ML-RPBE predicts that the (1 3 0) intermetallic MnAl₃FeCu surface (I4, tetragonal) has an adsorption energy of H by RPBE of -0.32 eV. ML-r2SCAN gives the (110) surface of Ca5P9 (Fdd2) an adsorption energy of OOH by r2SCAN of 2.12 eV.